- Bi4As2S3 in P3m1, (11-20) surface: ML-r2SCAN+rVV10 surface energy 0.7 J/m²
- amorphous zirconium barium oxynitride (Zr₀.₇Ba₀.₃O₀.₂₈₂N₀.₉₄₅): ML-r²SCAN (remark: a learned potential made the glass) static dielectric constant 23
- C₆H₄N₆O₈Ca₃ in C2/c, #15: ML-r2SCAN+rVV10 hole mass 12 m_e
- vanadium (V) in Fm3̄m, #225, Pd at infinite dilution: ML-r²SCAN heat of solution from its element -1.0 eV
- junction between In₀.₁₂₅Ga₀.₈₇₅As₀.₆₂₅P₀.₃₇₅ and In₀.₁₂₅Ga₀.₈₇₅As₀.₇₅P₀.₂₅ on a (001) GaAs substrate: ML-HSE06 + SOC (remark: this method failed a lab check) hole barrier from the first layer into the second -0.1 eV
- Sr₂Ca₃Ge₅S₁₂ in Fdd2, #43: ML-r2SCAN+rVV10 predicted band gap 2.4 eV
- AlAs0.5Sb0.5/In0.125Al0.875Sb on In0.5Ga0.5Sb(001): ML-HSE06 + SOC (remark: this method failed a lab check) electron barrier from the first layer into the second 0.5 eV
- P-4m2 AlInP2(100) [zincblende (110)] on P63/mmc AgCoO2(10-10): ML-r2SCAN+rVV10 with HSE06 band edges valence offset (film less substrate) 0.8 eV
- Ga₁₁AlO₁₈ in P3, #143: ML-HSE predicted band gap 4.6 eV
- a-Sb₀.₅₄Te₀.₂₆Se₀.₁₄S₀.₀₆: ML-r2SCAN+rVV10 (remark: a learned potential made the glass) density 5.7 g/cm³
- P63/mcm Ti5Si3(10-10) on P21/c Ba3P14(011): ML-r2SCAN+rVV10 (remark: this method failed a lab check) work of separation 2.8 J/m²
- junction between β-Lu₂O₃ and β-Al₀.₅In₀.₅GaO₃ on a (2̄01) β-Al₀.₂₅Ga₁.₇₅O₃ substrate: an ML model of a dielectric-dependent hybrid + SOC (remark: this method failed a lab check) hole barrier from the first layer into the second 0.3 eV